Estimates from a network trained on simulations for possibly hypothetical materials:

Crystal & Space group & Method & Conduction spin splitting [meV] \\
\hline
C$_{12}$H$_8$IRhO$_2$ & Fdd2 & ML-r2SCAN+SOC & 0.2 \\
Al15InBN17 & P1 & ML-r2SCAN+SOC & 0.0 \\
N20H20Br4O8 & P-1 & ML-r2SCAN+SOC & 0.0 \\
TiGe$_2$O$_6$ & C2/c & ML-r2SCAN+SOC & 0.0 \\
K$_{2}$HgTiS$_{4}$ & Fddd & ML-r2SCAN+SOC & 0.0 \\
CuY$_2$FrS$_4$ & Cmcm & ML-r2SCAN+SOC & 0.0 \\
Hf$_3$Gd$_4$O$_{12}$ & R3 & ML-r2SCAN+SOC & 3.8 \\
In$_2$CdTe$_3$O & I4$_1$/amd & ML-r2SCAN+SOC & 0.0 \\
C$_{17}$H$_{16}$BrNO & P2$_1$ & ML-r2SCAN+SOC & 0.0 \\
GaBa$_3$Sb$_3$ & Cmce & ML-r2SCAN+SOC & 0.0 \\
KTaUO6 & Ima2 & ML-r2SCAN+SOC & 26.7 \\
C$_2$H$_6$OTe & P-1 & ML-r2SCAN+SOC & 0.0 \\
ScCuMgTe3 & P21/m & ML-r2SCAN+SOC & 0.0 \\
Na3Ti3ZnCu2AgSe10 & C2/m & ML-r2SCAN+SOC & 0.0 \\
In$_2$Mg$_3$BaO$_7$ & P6$_3$mc & ML-r2SCAN+SOC & 0.0 \\
Y$_2$S$_3$O$_{12}$ & C2/c & ML-r2SCAN+SOC & 0.0 \\
CsP & Pm-3m & ML-r2SCAN+SOC & 0.0 \\
MgAgOI & P4/nmm & ML-r2SCAN+SOC & 0.0 \\
RhNb$_3$V$_6$O$_{24}$ & R3 & ML-r2SCAN+SOC & 0.2 \\
SnCs$_2$As$_2$S$_6$ & P-3m1 & ML-r2SCAN+SOC & 0.0 \\
CdSe & P4$_2$/mnm & ML-r2SCAN+SOC & 0.0 \\
Ba2SrSn3O9 & Cmm2 & ML-r2SCAN+SOC & 0.0 \\
BeCu$_2$SiSe$_4$ & P-4c2 & ML-r2SCAN+SOC & 0.1 \\
LaCaSiPS$_6$ & R3 & ML-r2SCAN+SOC & 1.1 \\
TiBa$_2$GeO$_6$ & Pm-3m & ML-r2SCAN+SOC & 0.0 \\
C$_3$H$_9$Cl$_2$N$_5$ & P-1 & ML-r2SCAN+SOC & 0.0 \\
SnBa$_4$P$_4$ & Pnma & ML-r2SCAN+SOC & 0.0 \\
La$_2$Te$_3$O$_9$ & Pnma & ML-r2SCAN+SOC & 0.0 \\
Sr$_5$As$_2$C$_7$ & P-1 & ML-r2SCAN+SOC & 0.0 \\
TaRb$_7$As$_4$ & Pmn2$_1$ & ML-r2SCAN+SOC & 0.4 \\
ZnRb$_4$Si$_2$O$_7$ & P-1 & ML-r2SCAN+SOC & 0.0 \\
HgY2F8 & P4/mcc & ML-r2SCAN+SOC & 0.0 \\